# Output of a DFT surrogate for materials that may not exist (not calculations)

[ML-r²SCAN+rVV10 with HSE06 band edges] cubic GeTe(100) on a MnF2(100) substrate: valence band step from MnF2 to GeTe = 2.6 eV
[ML-r²SCAN+rVV10] Ge10H20MgO12 (space group P-1): average electron effective mass = 1.7 m_0